Surrogate-model predictions

Task: estimate the ML-estimated r2SCAN+rVV10 result for cubic Fe(100) on trirutile MgTa$_2$O$_6$(100) (remark: this method failed a lab check: work of separation).
Answer: interface separation energy 1.29 J m-2

Task: estimate the ML-estimated r2SCAN+rVV10 result for hexagonal Be(0001) on rhombohedral RbSmO$_2$(0001) (remark: this method failed a lab check: work of separation).
Answer: interface separation energy 0.46 J m-2

Task: estimate the ML-estimated r2SCAN+rVV10 result for fcc Ag(111) on tetragonal LiOH(001) (remark: this method failed a lab check: work of separation).
Answer: interface separation energy 0.37 J m-2

Q: What does ML-estimated r2SCAN+rVV10 give for hexagonal Nb$_3$Se$_4$(10$\bar{1}$0) on bcc Mo(110)?
A: The interface separation energy is 2.11 J m-2.